# Machine-learning estimates for materials that may not exist (not simulated directly)

compound	space group	functional	result
YAgTeS	P2_1	ML-r2SCAN and r2SCAN+rVV10	ionic dielectric constant 8.2
BaRh4As2	P4_2/mnm	ML-r²SCAN	Re(ε) at 633 nm -6.9